{"compound": "CuMg14HgO16", "space_group": "Pmmm", "method": "ML-r2SCAN+U", "predicted band gap [eV]": 1.08}
{"compound": "Sc2BeC2", "space_group": "I4/mmm, #139", "system": "neutral Sc monovacancy, scandium-rich environment", "method": "ML-DFT (r2SCAN)", "E_form [eV]": 5.97}
{"compound": "cubic KNiF3(110)/tetragonal TeO2(110) junction", "method": "ML-r2SCAN+rVV10", "remark": "this method failed a lab check", "work per unit area to separate the interface into two free surfaces [J/m²]": 0.55}
{"compound": "rhombohedral KErS2(10-14)/tetragonal BaTiO3(110) heterointerface", "method": "ML-r2SCAN+rVV10 with HSE06 band edges", "remark": "4f levels left out", "VBO (KErS2 − BaTiO3) [eV]": 2.15}
{"compound": "Ga-terminated 211 MAX-structured Ti2GaC(0001)/Ir(111) interface", "method": "ML-r2SCAN+rVV10", "remark": "this method failed a lab check", "reversible work per unit area to separate the interface into two free surfaces [J/m²]": 4.33}
{"compound": "C6H10S2", "space_group": "P21/c, #14", "system": "(111) surface", "method": "ML-r2SCAN+rVV10", "E_surf [J/m²]": 0.14}
{"compound": "ZnFe2O4", "space_group": "Fd-3m", "method": "ML-r2SCAN+U and HSE06", "static relative permittivity": 15.8}
{"compound": "amorphous Ti0.67Nb0.33O2.165", "method": "ML-r2SCAN+rVV10", "remark": "a learned potential made the glass", "E-modulus [GPa]": 103}
{"compound": "Na3Mg15Co5Pt", "space_group": "R3m, #160", "method": "ML-DFT (r2SCAN)", "bulk resistivity at room temperature [μΩ·cm]": 33.9}
{"compound": "NaCaCr4S8", "space_group": "F-43m, #216", "system": "neutral Cr monovacancy, chromium-rich environment", "method": "ML-DFT (r2SCAN)", "E_form [eV]": 4.12}
{"compound": "ScPO4·2H2O", "space_group": "P21/c, #14", "method": "ML-DFT (r2SCAN)", "formation energy per atom [eV per atom]": -2.11}
{"compound": "Na4RuO4", "space_group": "I4/m, #87", "method": "ML-DFT (r2SCAN)", "static relative permittivity": 8.0}
{"compound": "antiperovskite K3OI(100)/tetragonal Ba2ZrO4(001) heterointerface", "method": "ML-r2SCAN+rVV10 with HSE06 band edges", "VBO (K3OI − Ba2ZrO4) [eV]": 0.76}
{"compound": "ZrMn3B2", "space_group": "P6/mmm, #191", "method": "ML-DFT (r2SCAN)", "bulk modulus [GPa]": 182}
{"compound": "WSeS", "space_group": "P63mc, #186", "system": "Mg on the Se site", "method": "ML-r2SCAN+rVV10 with HSE06 band edges", "remark": "further charges may be stable", "donor level (1+/0) above E_v [eV]": 0.39}
{"compound": "Cr", "space_group": "Im-3m, #229", "system": "aluminum dissolved at low concentration", "method": "ML-DFT (r2SCAN)", "ΔH_sol (elemental solute reference) [eV]": -0.40}